Estimates, from a fitted model

# ML-estimated volume per atom [Å³/atom]; ML-estimated melting temperature [K]; ML-estimated Young's modulus [GPa]
Na$_{3}$Lu$_{2}$Sn$_{4}$: 26.6 1075 53
CeHg$_{2}$Si$_{2}$: 21.4 1209 97
Pt$_{3}$Al$_{7}$IS$_{13}$: 21.8 1470 57
CeV (Pm$\bar{3}$m, no. 221): 22.8 1130 51
LuSnIr: 20.1 2036 143
H$_{4}$K$_{2}$O$_{12}$V$_{4}$Zn$_{3}$: 11.60 1380 104
ReO$_{8}$I$_{6}$: 22.0 602 30.1
La$_{3}$BiN$_{2}$O$_{3}$: 17.42 1713 122
Sc$_{4}$Bi$_{2}$Ge$_{2}$S$_{13}$: 22.5 1342 62